# Predictions of a model fitted to DFT for materials that may not exist

ML-r²SCAN+rVV10 with HSE06 band edges run on orthorhombic CsS(101) covered by cubic argon(111) finished: VBM of the film relative to the substrate = -7.0 eV
ML-r²SCAN+rVV10 with HSE06 band edges run on HfSiS/1L-MoSSe (Se side down) contact (remark: this method failed a lab check) finished: ΦBn = 1.2 eV
an ML model of a learned potential run on amorphous Si38La29Y24Ta9 oxide finished: density ρ = 4.9 g/cm3
ML-r²SCAN run on Ti3Os2Zn intermetallic (space group P4/mmm, no. 123), (113) surface plane finished: workfunction = 4.1 eV
ML-r²SCAN run on LaPd3 intermetallic (space group R-3m, no. 166), (10-17) surface plane finished: specific surface energy = 1.3 J/m^2
ML-r²SCAN+rVV10 with HSE06 band edges run on cubic silicon(100) covered by tetragonal Ca2ZnN2(001) finished: VBM of the film relative to the substrate = 0.0 eV
ML-r²SCAN with HSE06 band edges run on Er3NOS2 (space group C2/m, no. 12), S on the N site (remark: further charges may be stable; 4f levels left out) finished: (0/+) defect level above the top of the valence band = 3.2 eV
ML-r²SCAN run on Zr (space group P63/mmc, no. 194), dilute Ca impurity finished: ΔH_sol (elemental solute reference) = 1.1 eV
ML-r²SCAN+rVV10 run on Pd3Hg2O2 bilayer (remark: this method failed a lab check) finished: interlayer separation energy = 0.52 J/m^2
ML-r²SCAN with HSE06's shift run on a-Li-Sb (25 at.% Sb, balance Li) (remark: a learned potential made the glass; this method failed a lab check) finished: estimated optical band gap (Tauc) = 2.1 eV
ML-r²SCAN with HSE06 band edges run on AgCuHgSe4Si (space group I-4, no. 82), H interstitial (remark: further charges may be stable) finished: (0/+) defect level above the top of the valence band = 0.8 eV
ML-r²SCAN run on AgCo2La4 intermetallic (space group Fd-3m, no. 227), (100) surface plane finished: E_ads(H) from r2SCAN = -0.8 eV
ML-RPBE run on BaHo2ZnPt10Se16O5 (space group P63mc), (21-30) surface finished: O adsorption energy (RPBE) = 1.2 eV
ML-r²SCAN+rVV10 with HSE06 band edges run on iridium(111)/1L-HfS2 contact (remark: this method failed a lab check) finished: ΦBn = 0.6 eV
an ML model of the study of adsorption in HSE06 (starting from r²SCAN+rVV10's structures) run on tin thulium telluride SnTm3Te2 (space group Immm, no. 71), (100) surface plane finished: DFT-HSE06 adsorption energy of atomic hydrogen = 0.0 eV
ML-r²SCAN+rVV10 run on tin(101)/1L-SnSe contact finished: Wad (unrelaxed) = 0.5 J/m^2